formula & space group & theory & result \\
\hline
RaMg2H6 & #123 & ML-r2SCAN meta-GGA & in-plane electron effective mass m*ab 0.37 m_0 \\
Sn6FeTe2 & #189 & ML-r2SCAN meta-GGA & D(EF) 0.382 per eV per atom \\
CuPdO2 & Pmmm & ML-r²SCAN+U & wavelength of the reflectance dip 495 nm \\
GaW2MnB4 & #25 & ML-r2SCAN meta-GGA & interband contribution to ε2 at 5 eV 12.6 \\
ZnZr(SO4)3 & #161 & ML-r2SCAN meta-GGA & in-plane electron effective mass m*ab 5.5 m_0 \\
Y3IrO7 & #63 & ML-r²SCAN shifted to the HSE06 gap & refractive index extrapolated to infinite wavelength 2.34 \\
Cu2Pd & #71 & ML-r2SCAN meta-GGA & absolute DOS spin polarization at EF 11.8 % \\
CdGa2Se4 & #82 & ML-r2SCAN meta-GGA & electronic part of the polarisability (αel) 28.1 Å³ per formula unit \\